Approximate values from a learned model for materials that may not exist:

We ran ML-r2SCAN+rVV10 with HSE06 band edges on the 1L-α-In2Se3 (tetrahedral indium down)/cobalt disilicide (110) interface (remark: this method failed a lab check) and found that its n-type barrier height is 0.42 eV.